Machine-learning estimates for materials that may not exist

When monoclinic RbLiTiMoO₆ [Pc] is calculated with ML-HSE06 hybrid DFT, the estimated band gap Eg is 4.23 eV.
We ran ML-HSE06 hybrid DFT on cubic LiZrIn₄GaAg₂Se₁₁ [F4̄3m] and found that its estimated band gap Eg is 1.12 eV.
When rhombohedral Tl₈MgIn₆TiS₁₆ [R3̄m] is calculated with ML-GW (G0W0 from r²SCAN), the estimated band gap Eg is 1.02 eV.
When monoclinic ZrZn₃SnGeO₉ [P2₁] is calculated with ML-HSE06 hybrid DFT, the estimated band gap Eg is 3.87 eV.
When Sn5Bi2AuF5 [R-3m] is calculated with ML-HSE06 hybrid DFT, the estimated band gap Eg is 0.18 eV.
When orthorhombic Li₂BeSiS₄ [Pmn2₁] is calculated with ML-HSEsol, the estimated band gap Eg is 4.27 eV.
When Sr2CeS4 [P21/m] is calculated with ML-HSE06 hybrid DFT, the estimated band gap Eg is 1.81 eV.
We ran ML-HSE06 hybrid DFT on orthorhombic magnesium hafnium tungsten nitride (Mg₁₅Hf₁₆WN₃₂) [Pmm2] and found that its estimated band gap Eg is 0.86 eV.
We ran ML-HSE06 hybrid DFT on orthorhombic Ca(BH₃)₂Cl₂ [Imma] and found that its estimated band gap Eg is 6.71 eV.
We ran ML-HSE06 hybrid DFT on trigonal Ta₃SI₄Cl₃ [P3m1] and found that its estimated band gap Eg is 1.53 eV.
When NaAgHSiB3O8 [P21/c] is calculated with ML-HSE06 hybrid DFT, the estimated band gap Eg is 4.76 eV.
When orthorhombic Ti₃N₄ (titanium(IV) nitride) [Pnma] is calculated with ML-HSE06 with spin-orbit coupling, the estimated band gap Eg is 1.31 eV.
We ran ML-HSE06 hybrid DFT on PbTiI6 [P-3m1] and found that its estimated band gap Eg is 1.72 eV.
When orthorhombic In₂Ge₃Bi₁₀N [Immm] is calculated with ML-HSE06 hybrid DFT, the estimated band gap Eg is 0.00 eV.
We ran ML-HSE06 hybrid DFT on trigonal Sr₄NH₅ [P3̄m1] and found that its estimated band gap Eg is 2.40 eV.
We ran ML-HSE06 hybrid DFT on orthorhombic YTe₃ (yttrium tritelluride) [Cmcm] and found that its estimated band gap Eg is 0.00 eV.
When RbB4CN3 [Amm2] is calculated with ML-HSE06 hybrid DFT, the estimated band gap Eg is 1.92 eV.
When hexagonal AlInGaFeO₆ [P6₃/mcm] is calculated with ML-HSE06 hybrid DFT, the estimated band gap Eg is 3.41 eV.
When tetragonal calcium magnesium beryllium phosphide (CaMgBe₄P₄) [I4̄m2] is calculated with ML-HSE06 hybrid DFT, the estimated band gap Eg is 1.20 eV.
When monoclinic cesium lead indium oxide (Cs₂PbIn₂O₆) [C2/m] is calculated with ML-HSE06 with spin-orbit coupling, the estimated band gap Eg is 2.96 eV.
We ran an ML model of an optimally tuned hybrid on monoclinic InTeO₄F [C2/m] and found that its estimated band gap Eg is 5.34 eV.
When monoclinic Sn(SBr₄)₂ [Pc] is calculated with ML-HSE06 hybrid DFT, the estimated band gap Eg is 2.74 eV.
We ran ML-HSE06 hybrid DFT on orthorhombic sodium ruthenium niobium oxide (Na₂RuNbO₆) [I2₁2₁2₁] and found that its estimated band gap Eg is 2.02 eV.
We ran ML-HSE06 hybrid DFT on Na6Cd4GaSb4P3 [P-1] and found that its estimated band gap Eg is 0.82 eV.